| Compound | Space group | Method | Shear modulus μ [GPa] |
|---|---|---|---|
| Sr2ZnCu11P2Au8 | P-6m2 | ML-r2SCAN | 31.0 |
| Cd4MnRe4As2TeO28 | P312 | ML-r2SCAN+U+rVV10 | 31.6 |
| Ba3P2 (barium phosphide) | I-42d | ML-r2SCAN | 16.4 |
| Al4FeCo2B2 | P4/mmm | ML-r2SCAN | 124 |
| Ti3Sb2S3 | I4/mmm | ML-r2SCAN+rVV10 | 39.4 |
| Ni12InSb3 | P4/mmm | ML-r2SCAN+rVV10 | 83 |
| Co3Al | I-4 | ML-r2SCAN | 61 |
| Sr3La2UN6 | C2/m | ML-r2SCAN | 60 |
| BaMg2InGa | I4mm | ML-r2SCAN | 25.5 |
| Sn3Te2Se | Immm | ML-r2SCAN+rVV10 | 30.8 |
| Nb3PdAu | I4mm | ML-r2SCAN | 61 |
| Co21Li2B6 | Fm-3m | ML-r2SCAN | 82 |
| V2NiF8 | Pbcn | ML-r2SCAN+U | 39.9 |
| Ag6VI12 | R-3 | ML-r2SCAN+U+rVV10 | 6.5 |
| Na16RhSi31 | Fmm2 | ML-r2SCAN | 27.8 |
| Sc2SnGe | P21/m | ML-r2SCAN | 48.8 |
| Y2PtGe | Amm2 | ML-r2SCAN | 44.9 |
| Hf4AlGa4NiBi2C4 | P-6m2 | ML-r2SCAN+rVV10 | 50 |
| GdTl | Pm-3m | ML-r2SCAN | 20.6 |
| La2Au3ZnGa4 | P-4m2 | ML-r2SCAN | 37.5 |
| Sc3Co3Si6Tc6C4 | Pmn21 | ML-r2SCAN | 109 |
| Rh3InBi2 | P6/mmm | ML-r2SCAN+rVV10 | 56 |
| HfTh8Ti3N3 | C2/m | ML-r2SCAN | 45.2 |
| Li3Ca5Ag3Sn4Se16 | P1 | ML-r2SCAN | 13.4 |